Source of all values: a machine-learned model estimating the named method's output, not calculations or measurements. Some random noise has been added.

Within the ML-estimated r²SCAN approximation, the minimum segregation energy (interface minus semiconductor interior, at the most favourable site) for substitutional boron at the buried interface of ErSi (CrB type)-covered SiGe(001) (remark: an idealized interface) takes the value -0.5 eV.
We report the ML-estimated HSE06 stepwise interstitial binding energy for Si containing the niobium interstitial attached to the vacancy-centred Sb3V cluster (remark: all defects neutral) as 2.0 eV.
ML-estimated HSE06 predicts the binding energy (positive if they attract) (between neutral defects) for the complex formed by a B atom occupying a Ge lattice site and a Mn atom occupying a Ge lattice site (B_{Ge}–Mn_{Ge}) in zincblende GeSi (chemically ordered alloy) to be about 0.49 eV.
Here the dopant segregation energy (best interface site relative to the semiconductor interior, negative if the interface is preferred) for a substitutional germanium atom at the interface between Ni5Ga3 and Si(111) (remark: an idealized interface) is given by ML-estimated r²SCAN as 0.3 eV.
The ML-estimated HSE06 binding energy of the complex for neutral pair from neutral constituents (isolated defects minus complex) for Ga on Si's site next to Mg on Si's site in zinc-blende SiGe (F-43m, an ordered alloy) is 0.2 eV.
ML-estimated HSE06 puts the E_bind for neutral defects (> 0 is attractive) for F on S's site next to Na on W's site in 2H-WS2 (P63/mmc) at 2.4 eV.
For the Pb(001)/Si-terminated Mo3Si(110) junction incorporating fluorine impurities at 4.5e14 cm⁻² (remark: not checked against measurements), we find the ML-estimated r²SCAN relaxed work of adhesion to be 0.58 J/m2.
The dopant segregation energy (positive if the dopant prefers the semiconductor interior to every interface site) obtained with ML-estimated r²SCAN for interstitial nitrogen at the Si(001) face beneath a layer of amorphous TaYO4 (remark: an idealized interface; a learned potential made the glass) is about -1.30 eV.
Next is interstitial hydrogen bound to the vacancy-centred NV cluster in diamond cubic Si (remark: all defects neutral), where ML-estimated HSE06 puts the interstitial-to-cluster binding energy at about 2.7 eV.
Note on the B interstitial neighboring the Zn interstitial (B<sub>i</sub>–Zn<sub>i</sub>) in elemental silicon (Si): binding energy of the complex (positive if bound) for neutral defects with ML-estimated HSE06 is 1.5 eV.
What does ML-estimated HSE06 give for the cumulative binding energy of the dopant-decorated vacancy C3V in Ge (germanium) (remark: all defects neutral)? about 0.35 eV.
The ML-estimated r²SCAN result for the segregation energy (minimum dopant energy over interface sites minus its energy within the semiconductor) of the tungsten interstitial where Zn meets Si(110) (remark: an idealized interface) is about -2.0 eV.
The relaxed interfacial work of separation obtained with ML-estimated r2SCAN+rVV10 for a layer of Au(001) on a substrate of TaB(101) with 6.4e14 atoms/cm² of carbon sandwiched between them (remark: this method has passed no lab check, and failed one on pairs that react) is about 2.18 J/m2.
Based on ML-estimated HSE06, the neutral-interstitial binding energy for diamond-cubic germanium (Fd3̄m, #227) containing an extra carbon atom between lattice sites attached to a complex of one vacancy and four Sn on adjoining lattice sites is estimated at about 4.10 eV.
As for a single tantalum interstitial located at the Si(001)/amorphous AlO1.29N0.14 boundary (remark: an idealized interface; a learned potential made the glass), the bulk-to-interface segregation energy with ML-estimated r²SCAN comes out at -0.23 eV.
With exchange and correlation described by ML-estimated r²SCAN, the solute segregation energy (energy with the dopant at its preferred interface site less that with it in the semiconductor) for the chromium interstitial at the interface of VSi2 on Ge(111) (remark: an idealized interface) is -3.62 eV.
For a system consisting of the Ag(111)/Ru-terminated RuSi(111) interface after the addition of carbon at a dose of 1.7e14 cm^-2 (remark: not checked against measurements), the ML-estimated r²SCAN relaxed work of adhesion is 2.0 J/m2.
